Machine-learning estimates, not calculations

## α-quartz SiO2, Fe in place of one Si atom paired with interstitial Na
ML-HSE06 results
binding energy (positive if they attract) (between neutral defects): 6.43 eV

## bixbyite In2O3, nearest-neighbour configuration of Sr at a site normally held by In and a single Si atom replacing In
ML-predicted HSE06 results
remark: shallow levels aren't counted
transition level above valence band (+2/+1): 0.33 eV

## wurtzite ZnO, Na atom at an interstitial site beside B in place of one Zn atom
estimated HSE06 results
reaction energy gain for B_Zn(+1) + Na_i(+1) → B_Zn–Na_i(+2): -0.24 eV

## wurtzite GaN, Be interstitial as a nearest neighbour of Ta substituting for Ga
ML-predicted HSE06 results
remark: shallow levels aren't counted
ε(+1/0) measured down from the conduction band edge: 0.01 eV

## zinc-blende GaAs [F-43m], Ca in place of one Ga atom paired with interstitial N
estimated HSE06 results
binding energy (positive if they attract) (Ca_Ga(-1) + N_i(-1) → Ca_Ga–N_i(-2)): -0.09 eV

## polar orthorhombic HfO2, La on Hf's site next to Lu on Hf's site
ML-estimated HSE06 results
complex binding energy for total charge +1: 0.79 eV

## Sc2O3, Ta substituting Sc and migrating via a Sc vacancy in charge state -3, bixbyite
ML-estimated r2SCAN results
kinetic barrier to long-range diffusion: 2.98 eV

## C [Fd-3m], B at a site normally held by C next to interstitial H
estimated HSE06 results
remark: shallow levels aren't counted
location of ε(-1/-2) above the valence band edge: 5.05 eV